Estimated by a model fitted to DFT

Formula	Functional	Remark	Work of separation W_sep [J m-2]
AgMg(110) on LaInO3(001) (orthorhombic perovskite structure)	surrogate r2SCAN+rVV10	this method failed a lab check: a work of adhesion's change between two substrates	1.76
P6/mmm LaZn5(11-21) on P2/c InNbO4(010)	surrogate r2SCAN+rVV10	this method failed a lab check: work of separation	1.77